# Properties predicted by machine learning (not calculations)

SrUO3 (Imma) by ML-r²SCAN+U shifted to the HSE06 gap -> refractive index nc at 589 nm 2.08
RaSr2CaBr8 (P2/m) by ML-r²SCAN+rVV10 shifted to the HSE06 gap -> refractive index nc at 589 nm 1.78
Tl2CoGeO4 (Amm2) by ML-r²SCAN+U shifted to the HSE06 gap -> refractive index nc at 589 nm 2.24
MgAu2S2 (C222) by ML-r²SCAN+rVV10 shifted to the HSE06 gap -> refractive index nc at 589 nm 2.78
Ca2Al2S3Br2Cl2 (P4/mmm) by ML-r²SCAN+rVV10 shifted to the HSE06 gap -> refractive index nc at 589 nm 1.95
BaAg2PbS4 (I222) by ML-r²SCAN shifted to the HSE06 gap -> refractive index nc at 589 nm 2.80
B2S3 (C2) by ML-r²SCAN+rVV10 shifted to the HSE06 gap -> refractive index nc at 589 nm 2.37
TlBa2PuF8 (P-31c) by ML-r²SCAN+U shifted to the HSE06 gap -> refractive index nc at 589 nm 1.59
Ca5TaIn6Ga3N14 (Pbcm) by ML-r²SCAN shifted to the HSE06 gap -> refractive index nc at 589 nm 2.59
K2CoGeTe4 (I-42m) by ML-r²SCAN+rVV10 shifted to the HSE06 gap -> refractive index nc at 589 nm 3.38
CdAl4S7 (Pmn2_1) by ML-r²SCAN+rVV10 shifted to the HSE06 gap -> refractive index nc at 589 nm 2.20
As4TeSe3 (R3m) by ML-r²SCAN shifted to the HSE06 gap with spin–orbit coupling -> refractive index nc at 589 nm 5.32
C10H10AgTlF4N4S (P21212) by ML-r²SCAN+rVV10 shifted to the HSE06 gap -> refractive index nc at 589 nm 1.76
Rb2Al13In3NiAs17 (Ibam) by ML-r²SCAN+rVV10 shifted to the HSE06 gap -> refractive index nc at 589 nm 3.14
C8H18BrNaTa2O4 (Fdd2) by ML-r²SCAN+rVV10 shifted to the HSE06 gap -> refractive index nc at 589 nm 1.79
Cs4H2Te (I-42d) by ML-r²SCAN+rVV10 shifted to the HSE06 gap -> refractive index nc at 589 nm 1.98
NaFe2Cu2NiO6 (P-1) by ML-r²SCAN+U shifted to the HSE06 gap -> refractive index nc at 589 nm 2.53
Ba3ZrNb4O15 (Pc) by ML-r²SCAN shifted to the HSE06 gap -> refractive index nc at 589 nm 2.21
BaLaAlSe4 (P21/m) by ML-r²SCAN+rVV10 shifted to the HSE06 gap -> refractive index nc at 589 nm 2.61
Ba2NaAg2I7 (I4/mmm) by ML-r²SCAN+rVV10 shifted to the HSE06 gap -> refractive index nc at 589 nm 2.22
Li4BeSb2 (R-3m) by ML-r²SCAN+rVV10 shifted to the HSE06 gap -> refractive index nc at 589 nm 3.74
CsInBr3 (R-3) by ML-r²SCAN+rVV10 shifted to the HSE06 gap -> refractive index nc at 589 nm 1.99
NaLiTiAsN (P-1) by ML-r²SCAN shifted to the HSE06 gap -> refractive index nc at 589 nm 3.18
SrBiTeSeF (P-3m1) by ML-r²SCAN shifted to the HSE06 gap with spin–orbit coupling -> refractive index nc at 589 nm 3.66
Zn3P2O8 (P-4n2) by ML-r²SCAN shifted to the HSE06 gap -> refractive index nc at 589 nm 1.66
HgMgAsF (R3m) by ML-r²SCAN shifted to the HSE06 gap -> refractive index nc at 589 nm 3.07
BaSrZr2B4O12 (R-3) by ML-r²SCAN shifted to the HSE06 gap -> refractive index nc at 589 nm 1.74
Bi2Te3 (R3m) by ML-r²SCAN+rVV10 shifted to the HSE06 gap -> refractive index nc at 589 nm 6.45
ZnBi2Se2F4 (I4/mmm) by ML-r²SCAN shifted to the HSE06 gap -> refractive index nc at 589 nm 2.89
GeMo3Se8 (P-6m2) by ML-r²SCAN shifted to the HSE06 gap with spin–orbit coupling -> refractive index nc at 589 nm 3.52
MgAlVTc2Te10O8 (P-1) by ML-r²SCAN+rVV10 shifted to the HSE06 gap -> refractive index nc at 589 nm 3.42
LuNbO4 (Pnc2) by ML-r²SCAN shifted to the HSE06 gap -> refractive index nc at 589 nm 2.14